Surrogate-model predictions

Q: What does ML-estimated hybrid DFT (HSE06) give for a defect pair of Na replacing Hf and Be replacing Hf in baddeleyite-type hafnium dioxide (remark: shallow levels aren't counted)?
A: The acceptor ionization energy (-1/0) is 0.87 eV.